{"formula": "Co2FeSi(110)/MgO2H2(0001) interface, lattice match 2", "xc": "ML-r2SCAN+rVV10 with HSE06 band edges", "remark": "this method failed a lab check", "electron injection barrier [eV]": 5.1}
{"formula": "P63/mmc Ti(0001) on R-3c Fe2O3(10-11)", "xc": "ML-r2SCAN+rVV10 with HSE06 band edges", "remark": "this method failed a lab check", "electron injection barrier [eV]": 0.9}
{"formula": "Ag(111)/K2S(111) interface", "xc": "ML-r2SCAN+rVV10 with HSE06 band edges", "remark": "this method failed a lab check", "electron injection barrier [eV]": 1.9}
{"formula": "Nb3B2(110)/MgF2(110) interface, lattice match 3", "xc": "ML-r2SCAN+rVV10 with HSE06 band edges", "remark": "this method failed a lab check", "electron injection barrier [eV]": 2.4}
{"formula": "TiSi2(001) (Cmcm)/AlWO4(20-1) interface", "xc": "ML-r2SCAN+rVV10 with HSE06 band edges", "remark": "this method failed a lab check", "electron injection barrier [eV]": 0.3}
{"formula": "Fm-3m Au(111) on R-3m SrZrN2(10-14)", "xc": "ML-r2SCAN+rVV10 with HSE06 band edges", "remark": "this method failed a lab check", "electron injection barrier [eV]": 0.4}
{"formula": "Au(110)/SrY2O4(100) interface", "xc": "ML-r2SCAN+rVV10 with HSE06 band edges", "remark": "this method failed a lab check", "electron injection barrier [eV]": 3.4}
{"formula": "Y2C(10-14)/Na2S(110) interface, lattice match 3", "xc": "ML-r2SCAN+rVV10 with HSE06 band edges", "remark": "this method failed a lab check", "electron injection barrier [eV]": 0.2}
{"formula": "Fm-3m Al(100) on C2/c SrGa4O7(110)", "xc": "ML-r2SCAN+rVV10 with HSE06 band edges", "remark": "this method failed a lab check", "electron injection barrier [eV]": 0.2}
{"formula": "NdS(100)/La4Ti3O12(0001) interface", "xc": "ML-r2SCAN+rVV10 with HSE06 band edges", "remark": "this method failed a lab check; 4f levels left out", "electron injection barrier [eV]": 0.3}
{"formula": "ScNi2(110)/InSe(0001) (P6_3/mmc) interface", "xc": "ML-r2SCAN+rVV10 with HSE06 band edges", "remark": "this method failed a lab check", "electron injection barrier [eV]": 0.6}
{"formula": "Im-3m Ta(100) on P63cm YInO3(10-10)", "xc": "ML-r2SCAN+rVV10 with HSE06 band edges", "remark": "this method failed a lab check", "electron injection barrier [eV]": 0.1}
{"formula": "TaP(001)/RbI(100) interface", "xc": "ML-r2SCAN+rVV10 with HSE06 band edges", "remark": "this method failed a lab check", "electron injection barrier [eV]": 0.5}
{"formula": "P63/mmc Ru(10-11) on P-42m AgIn5Se8(001)", "xc": "ML-r2SCAN+rVV10 with HSE06 band edges", "remark": "this method failed a lab check", "electron injection barrier [eV]": 0.6}
{"formula": "LaBi(100)/K2PtCl4(100) interface", "xc": "ML-r2SCAN+rVV10 with HSE06 band edges", "remark": "this method failed a lab check", "electron injection barrier [eV]": 0.7}
{"formula": "Al(111)/ScBO3(10-11) interface", "xc": "ML-r2SCAN+rVV10 with HSE06 band edges", "remark": "this method failed a lab check", "electron injection barrier [eV]": 1.6}